Rough figures, taken from calculations and perturbed at random

h-boron nitride (P6_3/mmc), defect pair of a carbon-for-boron substitution and a boron vacancy by approximate HSE06 (remark: v_B can rearrange into a lower defect) -> binding energy (positive if they attract) (Fermi level at the valence band's top) -0.18 eV
monoclinic hafnia, hafnium–oxygen divacancy by approximate HSE06 (remark: the host may rearrange around v_Hf–v_O(+1); the host may rearrange around v_Hf–v_O(0)) -> transition level below conduction band (+1/0) 5.05 eV
monoclinic zirconium dioxide, defect pair of a chlorine-for-oxygen substitution and a hafnium-for-zirconium substitution by approximate HSE06 -> binding energy (positive if they attract) (between neutral defects) 0.1 eV
cubic diamond (carbon), defect pair of substitutional aluminum and substitutional magnesium by approximate HSE06 -> binding energy (positive if they attract) (Al_C(-1) + Mg_C(+1) → Al_C–Mg_C(0)) 3.31 eV
wurtzite AlN (P63mc), Ga on Al's site next to Zr on Al's site by approximate HSE06 -> binding energy (positive if they attract) (Ga_Al(0) + Zr_Al(+1) → Ga_Al–Zr_Al(+1)) 0.71 eV
ZnO (zinc oxide), defect pair of a silver-for-zinc substitution and an indium-for-zinc substitution by approximate HSE06 -> binding energy (positive if they attract) (Ag_Zn(0) + In_Zn(+1) → Ag_Zn–In_Zn(+1)) 0.08 eV
GaAs (gallium arsenide), migration of the zirconium interstitial, +2 charge state, unpaired electrons: 2 by approximate HSE06 (remark: The search reached its limit of time before it had tried every likely hop, so a lower path is likelier than usual; If the spin changes on the way, to 0 unpaired electrons, the barrier in r2SCAN could be as low as 1.20 eV; If the spin changes on the way, to 0 unpaired electrons, the barrier in HSE06 could be as low as 1.32 eV) -> migration barrier (in all three dimensions) 2.02 eV
cubic boron arsenide (F-43m), defect pair of an arsenic antisite on the boron site and a silicon-for-boron substitution by approximate HSE06 -> binding energy (positive if they attract) (As_B(+2) + Si_B(+1) → As_B–Si_B(+3)) -1.11 eV